Estimates for ideal, clean interfaces

- NiSi(001)/ThIr₅(11-21) interface: ML-estimated r2SCAN+rVV10 work of interfacial separation 4.6 J/m^2
- P63mc CdS(11-20) on I4/mmm Sr4As2O(001): ML-estimated r2SCAN+rVV10 work of interfacial separation 1.2 J/m^2
- Co₃O₄(110)/KBr(110) interface: ML-estimated r2SCAN+rVV10 work of interfacial separation 0.8 J/m^2
- SiO₂(100) (I-42d)/ScAlO₃(100) interface: ML-estimated r2SCAN+rVV10 work of interfacial separation 3.2 J/m^2
- Im-3m Na(100) on Pm-3m Ti3InN(100): ML-estimated r2SCAN+rVV10 work of interfacial separation 0.9 J/m^2
- HfRu(100)/ZnAl₂S₄(100) interface: ML-estimated r2SCAN+rVV10 (remark: this method failed a lab check: work of separation) work of interfacial separation 2.4 J/m^2
- Mo(110)/TaRu(101) interface: ML-estimated r2SCAN+rVV10 work of interfacial separation 5.7 J/m^2
- R-3m Bi2Te2S(0001) on P42/mnm GeO2(100): ML-estimated r2SCAN+rVV10 work of interfacial separation 0.2 J/m^2
- Fm-3m Au(110) on Cmc21 WP2(010): ML-estimated r2SCAN+rVV10 work of interfacial separation 1.7 J/m^2
- Imm2 Cu2SnTe3(010) on P6222 NbGe2(0001): ML-estimated r2SCAN+rVV10 work of interfacial separation 1.3 J/m^2
- Na(110)/NbN(001) (rock salt structure) interface: ML-estimated r2SCAN+rVV10 (remark: this method has passed no lab check, and failed one on pairs that react) work of separation (WoS) 0.8 J/m^2
- YPt₂(100)/LaMg₂(100) interface: ML-estimated r2SCAN+rVV10 work of interfacial separation 2.8 J/m^2
- P6/mmm YSi2(11-20) on P6/mmm NbB2(0001): ML-estimated r2SCAN+rVV10 work of interfacial separation 3.5 J/m^2
- ScNbO₄(010)/cubic C(110) interface: ML-estimated r2SCAN+rVV10 work of interfacial separation 0.9 J/m^2
- Sc₅Ge₃(0001)/Li₂CeP₂(0001) interface: ML-estimated r2SCAN+rVV10 (remark: this method failed a lab check: work of separation) work of interfacial separation 1.5 J/m^2
- Rh(001)/TiO2-ended SrTiO₃(001) (cubic perovskite structure) interface: ML-estimated r2SCAN+rVV10 (remark: this method failed a lab check: a work of adhesion's change between two substrates) work of separation (WoS) 1.7 J/m^2
- Cmcm BaPd(010) on P63/mmc SrAgP(0001): ML-estimated r2SCAN+rVV10 (remark: this method failed a lab check: work of separation) work of interfacial separation 1 J/m^2
- Au(111)/WO₃(010) (monoclinic tungsten trioxide structure) interface: ML-estimated r2SCAN+rVV10 (remark: this method failed a lab check: a work of adhesion's change between two substrates) work of separation (WoS) 0.4 J/m^2
- Zr₅Si₃(10-10)/LuNiSb(110) interface: ML-estimated r2SCAN+rVV10 (remark: this method failed a lab check: work of separation) work of interfacial separation 2.8 J/m^2
- Fm-3m Au(100) on P-3m1 La2O3(0001): ML-estimated r2SCAN+rVV10 (remark: this method failed a lab check: work of separation) work of interfacial separation 0.8 J/m^2
- V(110) on TiO2-ended SrTiO3(001) (cubic perovskite structure): ML-estimated r2SCAN+rVV10 (remark: this method failed a lab check: a work of adhesion's change between two substrates) work of separation (WoS) 3 J/m^2
- Ta₂GaC(0001)/LaCrO₃(001) interface: ML-estimated r2SCAN+rVV10 (remark: this method failed a lab check: work of separation) work of interfacial separation 3.2 J/m^2
- Pm-3m LaPb3(110) on P-6m2 InSe(0001): ML-estimated r2SCAN+rVV10 (remark: this method failed a lab check: work of separation) work of interfacial separation 0.5 J/m^2
- SrPd₂(100)/Bi(0001) interface: ML-estimated r2SCAN+rVV10 work of interfacial separation 1.4 J/m^2